Estimates, from a fitted model

For each compound: ML-estimated fundamental gap [electron-volts]; ML-estimated Debye characteristic temperature [K]; ML-estimated incompressibility [GPa]; ML-estimated average atomic volume [Å³]
Al0.45Cd0.65Sb0.35Te0.55: 1.66, 191, 44.2, 30.6
Ni₂NCl: 1.73, 318, 72, 13.45
Sb2Te2.9Se0.1: 0.30, 165, 35.6, 31.8
KTa3Se2O12: 3.98, 313, 62, 14.94
SnMn₃Cs₃Br₁₃: 3.11, 121, 12.7, 35.0
Mo0.12W0.88S2: 2.09, 265, 57, 17.74
Y(BiS2)3: 1.00, 214, 46.2, 24.7
SrTl₂MnSe₄: 1.02, 156, 33.7, 27.4